All values below are estimates from a machine-learned model of what the named method would give, not calculations or measurements. Some random noise has been added.

Q: What is the surrogate HSE06 hybrid DFT attachment energy (one extra neutral interstitial joining a neutral cluster, positive if bound) for lithium at an interstitial site added to a dopant-vacancy complex of composition B4V in elemental silicon? A: 1.81 eV.
Applied to a complex of Sc at an interstitial site and a vacancy in elemental silicon-I, surrogate HSE06 hybrid DFT gives the binding energy (positive if they attract) (between neutral defects) as 2.95 eV.
In surrogate HSE06 hybrid DFT, the neutral-interstitial binding energy associated with the defect in silicon-I made by adding a single vanadium interstitial to a monovacancy with three Ge substituted in its first shell is 2.8 eV.
If you need the relaxed interfacial work of separation for the TiAl(101)-on-IrO2(100) interface carrying 12.7 atoms/nm² of hydrogen (remark: this method has passed no lab check, and failed one on pairs that react), surrogate r²SCAN+rVV10 gives about 4.1 J/m2.
When a substitutional C dopant next to an interstitial vanadium atom in Ge is treated with surrogate HSE06 hybrid DFT, the binding energy (positive if they attract) (between neutral defects) is 1.7 eV.
For a system consisting of a single carbon interstitial sitting between the ScSi film and the Ge(100) surface (remark: an idealized interface), the surrogate r2SCAN meta-GGA segregation energy (energy change on moving the dopant from inside the semiconductor to its most stable interface site) is about -3.4 eV.
Applied to substitutional selenium at the interface of amorphous TaYO4 on Si(100) (remark: an idealized interface; a learned potential made the glass), surrogate r2SCAN meta-GGA gives the solute segregation energy (energy with the dopant at its preferred interface site less that with it in the semiconductor) as -0.7 eV.
